Machine-learning estimates, not calculations

Compound; Method; W_sep [J/m^2]
ThRh3(111) (Pm-3m)/zinc(0001) (P6_3/mmc) junction; estimated r2SCAN+rVV10; 2.75
barium fluoride (110) (Fm-3m)/strontium hydride bromide (001) (P4/nmm) junction; estimated r2SCAN+rVV10; 0.23